Estimated by a model fitted to DFT

Fd-3m LaPt2(110) on Cmcm ScGe2(010); ML-r2SCAN+rVV10; work of interfacial separation 2.9 J/m2
P4/nmm TaMoN(001) on P42/nmc HfO2(001); ML-r2SCAN+rVV10 (remark: this method failed a lab check: work of separation); work of interfacial separation 2.4 J/m2
Ir(110)/Co3O4(110); ML-r2SCAN+rVV10 (remark: this method failed a lab check: work of separation); work of interfacial separation 2.8 J/m2
TaGe2(0001)/Zr5Al3C(0001); ML-r2SCAN+rVV10; work of interfacial separation 3.5 J/m2
HfSi(001)/TaO2(110); ML-r2SCAN+rVV10; work of interfacial separation 2.1 J/m2
Sr(001) on a MgF2(110) (rutile structure) substrate; ML-r2SCAN+rVV10 (remark: this method failed a lab check: a work of adhesion's change between two substrates); work of separation (WoS) 0.5 J/m2
CoSi2(110)/RbLuO2(10-14); ML-r2SCAN+rVV10 (remark: this method failed a lab check: work of separation); work of interfacial separation 0.8 J/m2
P63/mmc Ti(10-11) on P63/mmc Ho(10-10); ML-r2SCAN+rVV10; work of interfacial separation 3.2 J/m2
tetragonal BaTiO3(110)/Sb2S3(100); ML-r2SCAN+rVV10; work of interfacial separation 0.6 J/m2
SnSe2(0001)/Sr4As2O(001); ML-r2SCAN+rVV10; work of interfacial separation 0.7 J/m2
Cu(110)/Pd7Se4(110); ML-r2SCAN+rVV10; work of interfacial separation 2.7 J/m2
MgS(100)/InP(100); ML-r2SCAN+rVV10; work of interfacial separation 0.5 J/m2
Ni(100)/Co2B(110); ML-r2SCAN+rVV10; work of interfacial separation 4 J/m2
NiS(10-11)/ZrS2(0001); ML-r2SCAN+rVV10 (remark: this method failed a lab check: work of separation); work of interfacial separation 0.3 J/m2
BaSi2O5(100)/BaF2(111); ML-r2SCAN+rVV10; work of interfacial separation 0.4 J/m2
Ir3Si4(100)/NdSe(100); ML-r2SCAN+rVV10; work of interfacial separation 1.9 J/m2
Pb(111)/Ga2Se3(010); ML-r2SCAN+rVV10 (remark: this method failed a lab check: work of separation); work of interfacial separation 0.7 J/m2
TiN(100)/Ti3Se4(10-10); ML-r2SCAN+rVV10; work of interfacial separation 1.4 J/m2
Cu(110)/TaB(010); ML-r2SCAN+rVV10; work of interfacial separation 4.2 J/m2
YNiBi(110)/ScPtSb(110); ML-r2SCAN+rVV10; work of interfacial separation 3 J/m2
Ba3W2O9(01-12)/YCrO3(100); ML-r2SCAN+rVV10; work of interfacial separation 1.1 J/m2
P63/mmc Hf2S(0001) on R32 Ni3Se2(01-12); ML-r2SCAN+rVV10; work of interfacial separation 3.4 J/m2
Nb(100)/cubic GaN(110); ML-r2SCAN+rVV10 (remark: this method failed a lab check: work of separation); work of interfacial separation 2.9 J/m2
PdCoO2(0001)/P2O5(100); ML-r2SCAN+rVV10 (remark: this method failed a lab check: work of separation); work of interfacial separation 0.8 J/m2